# Properties predicted by machine learning for materials that may not exist

crystal	symmetry	method	remark	highest zone-center phonon frequency [cm⁻¹]
Ge3SiTe4	R3m, rhombohedral	ML-r²SCAN+rVV10	without LO-TO splitting	221
Cu2HgSe4Sn	I-42m, tetragonal	ML-r²SCAN	without LO-TO splitting	224
Ga2Se2SrTe2	Cccm, orthorhombic	ML-r²SCAN+rVV10	without LO-TO splitting	268
In2Ni2P4Se15Ti2	Pnnm, orthorhombic	ML-r²SCAN+rVV10	without LO-TO splitting	491